Surrogate-model predictions

| formula | space group | case | method | remark | result |
|---|---|---|---|---|---|
| alpha-quartz SiO2 | P3221 | P on Si's site next to interstitial Na | estimated HSE06 | - | binding energy (positive if they attract) (Fermi level at mid-gap) -1.29 eV |
| crystalline InGaZnO4, with Ga and Zn ordered in rows | - | Al_Ga substitutional defect as a nearest neighbour of Si substituting for In | ML-predicted HSE06 | - | binding energy, neutral complex from neutral partners 0.04 eV |
| diamond cubic Si | Fd-3m | S_Si-Y_Si pair | ML-HSE06 | - | pair binding energy (S_Si(0) + Y_Si(-1) → S_Si–Y_Si(-1)) 1.5 eV |
| monoclinic Ga2O3 | - | nearest-neighbour configuration of Al substituting for Ga and the Ta_Ga substitutional defect | ML-predicted HSE06 | shallow levels aren't counted | +2/+1 level relative to the VBM 3.33 eV |
| rhombohedral LaAlO3 | - | interstitial Cr atom next to Nb at a site normally held by La | surrogate HSE06 | shallow levels aren't counted | energy of the +1/0 transition above the valence band top 4.02 eV |
| tetragonal SrTiO3 | I4/mcm | nearest-neighbour configuration of an interstitial K atom and Fe at a site normally held by Ti | estimated HSE06 | - | association energy for Fe_Ti(0) + K_i(+1) → Fe_Ti–K_i(+1) 0.18 eV |
| bixbyite Y2O3 | - | first-neighbour pair formed by the Ge-on-Y substitution and Sb at a site normally held by Y | ML-predicted HSE06 | - | E_B (neutral) 0.7 eV |
| wurtzite GaN | - | F_N substitution next to a K atom at an interstitial site | surrogate HSE06 | - | energy released by the reaction F_N(+2) + K_i(+1) → F_N–K_i(+3) -0.91 eV |